Formula & Symmetry & Method & Hole mass [m_e] \\
\hline
AlZnNaF6 & P4/mbm, no. 127 & ML-r2SCAN meta-GGA & 3.9 \\